Estimates for ideal, clean interfaces

* Pd<sub>4</sub>Se(001) [P-42<sub>1</sub>c]/MnIr(112) [P4/mmm] interface: surrogate r²SCAN+rVV10 work of separation 3.98 J/m²